# Learned estimates of DFT results for real and hypothetical materials

formula; symmetry; theory; maximum shear piezoelectric charge constant [pC/N]
AsOF3; P-62m, hexagonal; ML-DFT (r2SCAN); 10.4
Ba2LaAlS5; Cmc21, orthorhombic; ML-r2SCAN+rVV10 and r2SCAN; 9.8
Ba2SeO; P3m1, trigonal; ML-r2SCAN+rVV10 and r2SCAN; 32.8
InAlTcF6; P312, trigonal; ML-r2SCAN+U and HSE06; 31.1